Compound & Space group & Theory & Result \\
\hline
CaTaCo & Imma & ML-r2SCAN & K 85 GPa \\
NiRh4PdZn2 & P4/mmm & ML-r2SCAN & largest local spin moment inside an integration sphere 1.03 μ_B \\